Surrogate-model predictions for possibly hypothetical materials.

With ML-r2SCAN+rVV10, we obtain for V (100) [Im-3m] grown on InN (11-20) [P63mc] (remark: this method failed a lab check) a separation work of 3.97 J m-2.
Calculations on Hg6In6S17Si [Cc, No. 9] with ML-HSE06 with spin-orbit coupling yield a predicted bandgap energy of 1.70 eV.